Properties predicted by machine learning for real and hypothetical materials (not first-principles results).

With ML-r²SCAN+rVV10, we obtain for Ge2 Mo1 O7 in P21 a hole mass of 6.6 mₑ.